Rough figures, taken from calculations and perturbed at random

{"compound": "4H-SiC", "system": "aluminum in place of one silicon atom next to interstitial carbon", "method": "approximate HSE06", "0/-1 thermodynamic level below the CBM [eV]": 1.13}
{"compound": "HfO2", "space_group": "Pca21", "system": "Sr on Hf's site next to Ti on Hf's site", "method": "approximate HSE06", "remark": "the host may rearrange around Sr_Hf–Ti_Hf(+2); the host may rearrange around Sr_Hf(+2)", "energy released by the reaction Sr_Hf(+2) + Ti_Hf(0) → Sr_Hf–Ti_Hf(+2) [eV]": 0.89}
{"compound": "wurtzite GaN", "system": "nearest-neighbor pair of a V_N vacancy and oxygen on the nitrogen site", "method": "approximate HSE06", "ε(+4/+2) above the valence band maximum [eV]": -0.02}
{"compound": "diamond cubic Si", "space_group": "Fd-3m", "system": "N_Si-S_Si pair", "method": "approximate HSE06", "+1/0 level, VBM-referenced [eV]": 0.94}
{"compound": "beta-Ga2O3", "system": "Ca substituting for Ga directly beside C on the O sublattice", "method": "approximate HSE06", "stabilization energy of the pair in C_O(+1) + Ca_Ga(-1) → C_O–Ca_Ga(0) [eV]": 0.85}